Estimates from a network trained on simulations (not calculations).

ML-r²SCAN+rVV10 run on Ni2SeI2(0001) surface [R-3m, #166] finished: surface energy γ = 0.1 J/m^2
ML-DFT (r2SCAN) run on Ce3CuGeS7(10-10) surface [P6_3, #173] finished: surface energy γ = 0.7 J/m^2
ML-DFT (r2SCAN) run on Hf2VIr3(10-17) surface [R-3m, #166] finished: surface energy γ = 2.6 J/m^2
ML-r²SCAN+rVV10 run on Zr2CGe [R-3m], (0001) surface finished: surface energy γ = 2.3 J/m^2
ML-DFT (r2SCAN) run on CaAl3SnN5(310) surface [I-4, #82] finished: surface energy γ = 1.9 J/m^2
ML-DFT (r2SCAN) run on Zr4TaNb3Al8O24 [P212121], (310) surface finished: surface energy γ = 1.7 J/m^2
ML-DFT (r2SCAN) run on K2GeBr4(11-1) surface [P2_1/m, #11] finished: surface energy γ = 0.1 J/m^2
ML-DFT (r2SCAN) run on CoIr5(011) surface [Cmmm, #65] finished: surface energy γ = 2.9 J/m^2
ML-DFT (r2SCAN) run on TaMoSi2N5(0001) surface [P-6m2, #187] finished: surface energy γ = 0.1 J/m^2
ML-DFT (r2SCAN) run on Ba2Lu2O5 [Ima2], (110) surface finished: surface energy γ = 1.0 J/m^2
ML-r²SCAN+rVV10 run on Cr5S4(312) surface [I4/m, #87] finished: surface energy γ = 0.9 J/m^2
ML-DFT (r2SCAN) run on Ti3Fe3Ir26(11-20) surface [P312, #149] finished: surface energy γ = 2.9 J/m^2